Approximate values: calculated results with some random noise added.

When Pd2Ge on Ge(111) is treated with approximate r2SCAN with HSE06 band edges, the p-type Schottky barrier is 0.47 eV.
The short answer is that the approximate r2SCAN+rVV10 with HSE06 band edges p-type Schottky barrier for the Rh (111)/RbDyS2 (0001) interface (remark: this method failed a lab check: a barrier's change between two metals on one substrate; 4f levels left out) is 0.4 eV.
Going by approximate r2SCAN with HSE06 band edges, the p-type Schottky barrier for W2B on AlN(0001) (remark: this method failed its lab check) should be about 2.85 eV.
The p-type Schottky barrier obtained with approximate r2SCAN+rVV10 with HSE06 band edges for 1L BiOI on a HfN (100) electrode (remark: this method failed a lab check: a barrier's change between two contacts, against spectra) is 2.68 eV.
Result for Fm-3m TaC(100) on I4/mmm Ba2ZrS4(001) (remark: this method failed a lab check: a barrier's change between two metals on one substrate), approximate r2SCAN+rVV10 with HSE06 band edges level, p-type Schottky barrier: about 1.00 eV.
With approximate r2SCAN with HSE06 band edges, the p-type Schottky barrier for Hf2Cu on SiGe(110) (remark: this method failed its lab check) is 0.74 eV.
Applied to 1L GeS on a NiTe2 electrode (remark: this method failed a lab check: a barrier's change between two contacts, against spectra), approximate r2SCAN+rVV10 with HSE06 band edges gives the p-type Schottky barrier as 1.23 eV.
For the VBM of the semiconductor relative to the insulator for an a-Nb0.9Ga0.1O2.4 gate dielectric on 4H-SiC (remark: a learned potential made the glass), the approximate r2SCAN with hybrid band edges value is 2.00 eV.
The entry for Fd-3m TiW(100) [bcc (100)] on Fm-3m PbSe(100) (remark: this method failed a lab check: a barrier's change between two metals on one substrate) records the approximate r2SCAN+rVV10 with HSE06 band edges p-type Schottky barrier as 0.83 eV.
Estimated p-type Schottky barrier for the TaC (100)/rhombohedral MoS2 (0001) interface (remark: this method failed a lab check: a barrier's change between two metals on one substrate) (approximate r2SCAN+rVV10 with HSE06 band edges): 1.19 eV.
The p-type Schottky barrier obtained with approximate r2SCAN+rVV10 with HSE06 band edges for the Co2Si (101)/Pb2ZrTiO6 (100) [perovskite (110)] interface (remark: this method failed a lab check: a barrier's change between two metals on one substrate) is about 2.1 eV.
When crystalline Zr3TiN4 on amorphous ZrO2 with 4.5 O/nm² between them (remark: a learned potential made the glass; doubtful) is treated with approximate r2SCAN with HSE06 band edges, the p-type Schottky barrier is 3.13 eV.
The approximate r2SCAN with HSE06 band edges p-type Schottky barrier for the GaN (10-10)–Cd interface (remark: this method failed its lab check) is 2.20 eV.
With exchange and correlation described by approximate r2SCAN+rVV10 with HSE06 band edges, the p-type Schottky barrier for the NbRh3 (110)/YScO3 (100) interface (remark: this method failed a lab check: a barrier's change between two metals on one substrate) is about 3.9 eV.
Checked the approximate r2SCAN with HSE06 band edges p-type Schottky barrier for TiRe on AlGaAs2(001) (remark: this method failed its lab check) and got about 1.0 eV.
